{"compound": "trigonal Nb2SnC", "space_group": "P-3m1", "method": "ML-DFT (r2SCAN)", "bulk modulus K [GPa]": 158}
{"compound": "brownmillerite Sr2ScGaO5", "system": "fluorine incorporated on the oxygen sublattice", "method": "an ML model of the study of a defect (r2SCAN+rVV10, against HSE06's band edges)", "remark": "further charges may be stable", "defect formation enthalpy at mid-gap E_F under the growth conditions most favourable to the defect [eV]": -0.11}